A fitted model's guesses for possibly hypothetical materials (not simulated directly).

compound & symmetry & method & formation energy per atom [eV/atom] \\
\hline
Gd₃ZrIn₈Bi & No. 47 & ML-r2SCAN+rVV10 & -0.5 \\
Sc₂Fe₃Tc & No. 166 & ML-r2SCAN & -0.2 \\